{"formula": "Co5N3", "sg": "I4/mcm", "xc": "ML-r2SCAN meta-GGA", "reflectivity (650 nm) [%]": 58}